Approximate values: calculated results with some random noise added.

Evaluating the (+1/0) donor level above the valence band for the vacancy-H pair (V_C–Hᵢ) in 3C-carborundum (F-43m, cubic) with approximate r2SCAN gives about 1.11 eV.
We consider a film of rhombohedral MoS₂(0001) on tetragonal La₂Pd₂O₅(110), for which the approximate r²SCAN+rVV10 ideal work of separation is about 0.57 J/m^2.
For the As-P pair (As_Si–P_Si) in alpha-quartz silicon dioxide (P3₂21, trigonal) (remark: the host may rearrange around As_Si–P_Si(0); the host may rearrange around As_Si–P_Si(-2)), the (0/−2) transition level above the valence band expected from approximate r2SCAN is 6.2 eV.
In approximate HSE06, the (0/−1) acceptor level above the valence band associated with a N vacancy (V_N) in c-boron nitride (remark: v_N can rearrange into a lower defect) is 4.18 eV.
Approximate r²SCAN+rVV10 with HSE06 band edges EF − Ev at the interface for P213 PdGa(100) on C2/m In2Si2O7(010) (remark: this method failed a lab check: a barrier's change between two metals on one substrate): 2.67 eV.
For the As-S pair (As_Ga–S_As) in zinc blende gallium(III) arsenide, we find the approximate HSE06 association energy for (As_Ga-S_As)• from As_Ga× + S_As• (isolated defects minus complex) to be about 1.12 eV.
Within the approximate r²SCAN with HSE06 band edges approximation, the EF − Ev at the interface for an Y₃Si₅ contact to CdTe(110) (remark: this method failed a lab check: a barrier's change between two contacts on one III–V crystal; this method failed a lab check: a barrier's change between two nitrides or other such compounds on Si or Ge) takes the value about 1.3 eV.
Based on approximate r2SCAN, the upper limit on E_mig for (1 0 0) in-plane diffusion for Na migration by the interstitial mechanism in Al2O3 (C2/m, θ-phase, charge +1) is estimated at about 2.08 eV.
We consider substitutional P on Si site 1 (1 Ti, 2 Ge and 2 Si neighbors) in plane 1 of the amorphous Ti₀.₅₀(Si,Ge)0.50/Si₀.₅Ge₀.₅ interface (sample 9), for which the approximate r²SCAN (Ansatz, on VASP's structure) change in n-type Schottky barrier height is about 0.01 eV.
For the Au host with Cl solute at T = 400 K, we find the approximate r2SCAN lowest site segregation energy ΔE_seg to be -0.83 eV.
The solute segregation energy ΔE_seg referenced to a bulk-like site in Si that approximate r2SCAN assigns to B_Ge or B_Si at the interface between Si and the Si₀.₇₅Ge₀.₂₅(001) substrate (1.66·10¹⁴ at./cm²) (remark: the alloy is an ordered stand-in) is -0.12 eV.
The short answer is that the approximate r²SCAN (Ansatz, on a learned potential's structure, mesh ang: 32) E_seg per defect for a Σ13(320) grain boundary in Mo, second form, with C in hole 1 is about -1.9 eV.
We report the approximate HSE06 association energy for neutral pair from neutral constituents (isolated defects minus complex) for the N-H pair (N_O–Hᵢ) in alpha-quartz silicon dioxide (P3₂21, trigonal) as about 5.28 eV.
Next is diffusion of interstitial K in ordered crystalline indium gallium zinc oxide (+1 charge state) (remark: r2SCAN's barrier changed by -0.36 eV from the smaller supercell to the larger, so it may not be converged in the cell's size; In r2SCAN a form with the displaced host atom further from the guest, or the host further rearranged, lies up to 0.2 eV below the lowest compact form), where approximate r2SCAN puts the ΔEm ([0 1 0] direction) at about 0.5 eV.
We report the approximate r2SCAN impurity energy difference (Al₀.₅Ga₀.₅As bulk minus GaAs bulk) for Zn_Al or Zn_Ga at the Al₀.₅Ga₀.₅As/GaAs(001) interface (1.56·10¹⁴ at./cm²) as 0.2 eV.
This section concerns a vertical SiH/PdSe₂ heterostructure of monolayers, whose barrier height for electrons going from PdSe₂ to SiH in approximate r²SCAN+rVV10 with HSE06 band edges is 0.8 eV.
For a system consisting of the N-Cu pair (N_O–Cuᵢ) in monoclinic hafnium dioxide (P2₁/c, monoclinic), the approximate r2SCAN (+4/+2) transition level above the valence band is about 0.18 eV.
In the approximate r2SCAN description of aluminum in hexagonal close-packed cobalt at 800 K, the lowest site segregation energy ΔE_seg is -0.1 eV.
